Estimated by a model fitted to DFT

Crystal & Symmetry & Case & Theory & Result \\
\hline
hexagonal lanthanum oxide & - & complex of the Li interstitial and a Li dopant on a La site & estimated HSE06 & association energy ((Li$_\text{La}$-Li$_\text{i}$)$^{1-}$ from Li$_\text{La}^{2-}$ + Li$_\text{i}^{1+}$, > 0 is attractive) 0.97 eV \\
rhombohedral LaAlO3 & R-3c & F on O's site next to interstitial Ni & ML-HSE06 & association energy (n-type limit, E$_{F}$ = E$_{c}$, > 0 is attractive) 0.41 eV \\
aluminum nitride & - & complex of a Sn dopant on an Al site and a Si dopant on a N site & ML-predicted HSE06 & association energy (neutral defects, > 0 is attractive) 3.69 eV \\
ZrSiO4 & I41/amd & Be on Si's site next to Ca on Zr's site & ML-predicted HSE06 & association energy ((Be$_\text{Si}$-Ca$_\text{Zr}$)$^{1+}$ from Be$_\text{Si}^{1+}$ + Ca$_\text{Zr}^{0}$, > 0 is attractive) 1.22 eV \\